# Output of a DFT surrogate (not first-principles results)

| formula | symmetry | functional | mean linear CTE at 300 K [10⁻⁶/K] |
|---|---|---|---|
| Cd₂GaLiS₄ | Pmn2₁ | ML-DFT (r2SCAN) | 7.5 |